Estimates, from a fitted model

Columns: ML-estimated Young's modulus [GPa]; ML-estimated atomic volume [Å³]; ML-estimated energy of formation [eV/atom]
Al2Gd2BaO7: 227 12.27 -3.62
Zr3Te2: 87 24.8 -0.89
Hf0.11Ti0.89: 119 18.12 -0.04
CuCaSi: 100 20.0 -0.41
Ni10.21Co2.79: 230 10.91 -0.03
TaPCr2O8: 221 11.15 -2.62
Ti2Zr: 95 19.58 -0.04
Hf2Gd2S7: 102 21.5 -2.05
Ta0.33Fe0.441Mn0.009Al0.22: 273 13.83 -0.28
CaCu2 (Imma): 63 18.42 -0.12
Ir0.17Mo0.83: 325 15.29 -0.06
NbCo: 230 14.12 -0.18
Al4Si2Ge3C4: 214 13.66 -0.11
NbAs0.02N1.04: 391 10.57 -1.15
Hf3Al0.7Si1.3: 217 18.60 -0.70
Ta0.5W0.5C0.94: 507 10.75 -0.39
Ti0.54Ta0.22V0.24C0.97B0.03: 482 10.21 -0.82
YH9C3 (P-1): 35.9 9.07 -0.28
Ga0.4Si0.4Co6.32W0.88 (Pm-3m): 245 11.49 -0.09
Ho2YPO7: 178 12.50 -3.66
Al0.64Fe6.32W0.88Au0.16: 217 12.42 -0.02
Al2.9285Fe0.022Ni1.2495Ru0.8: 232 13.66 -0.62
Ga3Er2Mo4N3: 217 14.65 -0.71
Nb2.28Co0.72: 231 16.22 -0.09